Surrogate-model predictions

Task: estimate the ML-r2SCAN result for vacancy-assisted H on Si sites (with V_Si) in the 0 charge state in SiC (space group P63mc) (4H).
Answer: diffusion barrier 4.73 eV

Task: estimate the surrogate HSE06 result for Zn at a Si site beside substitutional Al on the Si sublattice in Si-I.
Answer: binding energy for E_F pinned at the valence band's top 1.16 eV